ZrGe/4H-SiC(000-1) contact by ML-r²SCAN with HSE06 band edges (remark: this method failed a lab check) -> E_c − E_F at the interface 1.23 eV
film of Pd(001) on fluorite-structured CdF2(111) by ML-r²SCAN+rVV10 with HSE06 band edges -> E_c − E_F at the interface 0.91 eV
a-GeSiTeS (atomic ratio Ge:Si:Te:S = 17:12:53:18) by an ML model of a learned potential -> ρ_mass 4.35 g/cc
Ta0.6Ge0.4O2.3/In2AsP stack by ML-r²SCAN with hybrid band edges (remark: a learned potential made the glass; this method failed a lab check) -> CBO (Ta0.6Ge0.4O2.3 minus In2AsP) 2.44 eV
MgAlSb (space group F-43m) by ML-PBEsol -> electrical resistivity at 300 K 35.6 micro-ohm cm
MgCN2(01-12)/cubic HfO2(110) interface by ML-r²SCAN+rVV10 with HSE06 band edges -> valence band offset (MgCN2 relative to HfO2) 0.63 eV
Al0.1875Ga0.8125As/InP on GaAs(001) by ML-HSE06 + SOC (remark: this method failed a lab check) -> valence band offset (Al0.1875Ga0.8125As relative to InP) 0.18 eV
SrCd2WO6 (space group P-1), T/K = 300 by ML-r²SCAN -> lattice thermal conductivity κ_l in the absence of isotopic disorder 1.99 W m-1 K-1
interface of Al0.75Ga0.25P0.625Sb0.375 with AlAs0.5625P0.4375 (substrate: In0.75Al0.25P(110)) by ML-HSE06 + SOC (remark: this method failed a lab check) -> valence band offset (Al0.75Ga0.25P0.625Sb0.375 relative to AlAs0.5625P0.4375) 0.55 eV
SrCa3Lu8O16 (space group Pc) by ML-r²SCAN -> electronic part of the relative permittivity (ε_el) 3.85
Ba2Mo4Mn3B6 (space group R-3m) by ML-r²SCAN -> K_0 105 GPa
VNi3 on F-terminated diamond(001) by ML-r²SCAN with HSE06 band edges (remark: this method failed a lab check) -> E_c − E_F at the interface 1.06 eV